Approximate values: calculated results with some random noise added.

The approximate hybrid DFT (HSE06) functional places the band offset shift (AlAs − GaAs) for In in place of Al or Ga at the interface of AlAs on GaAs(001) (1.56×10¹⁴ per cm²) at -0.01 eV.
[approximate hybrid DFT (HSE06)] The donor level (+/0) above E_v for S on a lattice site adjacent to In on a lattice site in diamond-cubic germanium is about 0.56 eV.
If you need the mean segregation energy ΔE_seg per point defect for the C-doped W Σ3(111) grain boundary (interstitial site 1), approximate DFT (r2SCAN) gives -2.57 eV.
The approximate PBE0 value of the transition level (2+/0) above E_v for Sn on the Hf site adjacent to Sc on the Hf site in monoclinic hafnium(IV) oxide (P2₁/c) is 0.3 eV.
Density functional theory with approximate hybrid DFT (HSE06) puts the valence-band offset (GaAs minus Ge) for the interface of GaAs on Ge(110) at -0.40 eV.
The table lists the approximate hybrid DFT (HSE06) complex binding energy for neutral defects (positive if bound) for a molybdenum divacancy in 2H-moly disulfide (remark: v_Mo–v_Mo can rearrange into a lower defect) as 3.0 eV.
With the approximate r2SCAN+rVV10 with HSE06 band edges functional, the valence-band offset (film minus the substrate) for the tetragonal SrMoO₄(001)/tetragonal BaWO₄(001) interface works out to 0.06 eV.
Estimated E_rel (lowest found at r = 4.54 Å, q = -1, zero at the nearest pair) for Nb on Hf's site next to Sr on Hf's site in monoclinic HfO2 (P21/c) (approximate DFT (r2SCAN)): about 0.32 eV.
The value we adopt for the approximate DFT (r2SCAN) migration barrier for 3D percolation of B migration by the interstitial mechanism in TaC (Fm-3m, rock-salt) is about 1.60 eV.
For Zr on the Ga site adjacent to Ca on the Ga site in monoclinic gallium sesquioxide, the approximate hybrid DFT (HSE06) donor level (+/0) above E_v is about 0.58 eV.
In the approximate DFT (r2SCAN) description of Lu on Hf's site next to N on O's site in monoclinic HfO2 (P21/c) (remark: the host may rearrange around Lu_Hf–N_O(+4); the host may rearrange around Lu_Hf–N_O(+3)), the transition level (4+/3+) above E_v is -0.3 eV.
Note on MoTeS on WSe2 (remark: this method failed a lab check: barrier for holes): valence-band offset (bottom layer minus the top layer) with approximate r2SCAN+rVV10 with HSE06 band edges is about 0.8 eV.
[approximate DFT (r2SCAN)] The segregation energy E_seg from the Al₀.₂₅Ga₀.₇₅N interior for a substitutional Zn impurity (Al or Ga site) at the Al₀.₂₅Ga₀.₇₅N/GaN(0001) interface (2.85×10¹⁴ per cm²) is about -0.08 eV.
Question: For an O vacancy adjacent to Al on the Si site in α-quartz silicon(IV) oxide (P3₂21), what is the complex binding energy for neutral defects (positive if bound) in approximate hybrid DFT (HSE06)? Answer: 1.96 eV.
We report the approximate r2SCAN (Ansatz, on VASP's structure) impurity segregation energy from the bulk for substitutional In on Si site 1 of plane 3, with 4 Si nearest neighbors, in sample 2 of an amorphous Ti₀.₃₃Si₀.₆₇ contact to Si as -0.48 eV.
Note on the orthorhombic Bi₂S₃(100)/tetragonal BaSrTi₂O₆(100) [perovskite (110)] interface: valence-band offset (film minus the substrate) with approximate r2SCAN+rVV10 with HSE06 band edges is about 1.4 eV.
The value we adopt for the approximate hybrid DFT (HSE06) ΔE_m ([0 0 1] direction) of Br diffusing interstitially in rutile tin(IV) oxide (P4₂/mnm, q = -1) (remark: In r2SCAN a form with the displaced host atom further from the guest, or the host further rearranged, lies up to 0.5 eV below the lowest compact form) is about 0.08 eV.
